Machine-learning estimates, not calculations

MoS2 (space group P63/mmc), interstitial nickel diffusion, bulk 2H, charge +2
functional: estimated r2SCAN
migration energy: 1.03 eV